Task: estimate the ML-r²SCAN+rVV10 result for SbPSe [Pnma] (remark: without LO-TO splitting).
Answer: maximum zone-center phonon frequency (no LO-TO splitting) 406 1/cm

Task: estimate the ML-r²SCAN+rVV10 result for Cmcm BaPdS2(010) on P-3m1 BaMg2As2(0001) (remark: this method failed a lab check).
Answer: work of separation W_sep 0.70 J/m2

Q: What does ML-DFT (r2SCAN) give for amorphous Co73Zr19B8 (remark: a learned potential made the glass)?
A: The mass per unit volume is 8.12 g/cm³.

Q: What does ML-r²SCAN+rVV10 give for Pd at infinite dilution in carbon (C) [R-3m]?
A: The heat of solution ΔH_sol from the pure element is 5.87 eV.